Surrogate-model predictions

| crystal | space group | case | functional | remark | result |
|---|---|---|---|---|---|
| bulk 2H-MoS2 | - | nearest-neighbour pair of the Fe_Mo substitutional defect and substitutional Sn on the Mo site | ML-estimated HSE06 | shallow levels aren't counted | transition level for -1/-2 relative to the VBM 0.75 eV |
| C | Fd-3m | nearest-neighbour pair of Ge substituting for C and the Co interstitial | surrogate HSE06 | shallow levels aren't counted | +1/0 thermodynamic level (from VBM) 3.74 eV |
| hexagonal La2O3 | - | single La vacancy directly beside a single P atom replacing La | surrogate HSE06 | shallow levels aren't counted | -3/-5 thermodynamic level (from VBM) 4.7 eV |
| monoclinic HfO2 | - | first-neighbour pair formed by a single Te atom replacing O and C occupying one Hf site | ML-estimated HSE06 | shallow levels aren't counted | location of ε(+6/+4) above the valence band edge 0.86 eV |
| diamond cubic Si | Fd-3m | vacancy of Si next to interstitial vanadium (V, which isn't a vacancy) | surrogate HSE06 | shallow levels aren't counted | charge-state transition level (+/0) under the CBM 0.79 eV |
| ZrO2 | P21/c | N migration by the interstitial mechanism, monoclinic, charge -1 | ML-estimated HSE06 | - | hopping barrier for long-range diffusion 2.07 eV |
| cubic GaAs | - | Ge in place of one Ga atom beside As on the Ga site | estimated HSE06 | - | energy released by the reaction As_Ga(0) + Ge_Ga(+1) → As_Ga–Ge_Ga(+1) 0.08 eV |
| Sc2O3 | Ia-3 | Pd migration by the interstitial mechanism, bixbyite, charge 0 | surrogate HSE06 | - | migration energy 0.79 eV |
| In0.5Ga0.5As, with In and Ga in alternate (001) planes (the real alloy is mostly random) | - | complex of La replacing a Ga atom and substitutional Ta on the Ga sublattice | surrogate HSE06 | - | binding energy, neutral complex from neutral partners 0.11 eV |
| θ-Al2O3 | C2/m | nearest-neighbour configuration of a single N interstitial and substitutional Li on the Al site | estimated HSE06 | shallow levels aren't counted | 0/-1 level relative to the VBM 2.13 eV |
| zinc-blende BAs | - | 1NN complex of one As atom in an interstitial position with one Ni atom in an interstitial position | ML-estimated HSE06 | shallow levels aren't counted | thermodynamic charge transition level (+1/0) from the valence band 0.56 eV |
| fluorite CaF2 | - | Ni_Ca bound to a nearest-neighbour Ca vacancy carrying total charge -2 | surrogate r2SCAN | - | long-range migration barrier 1.83 eV |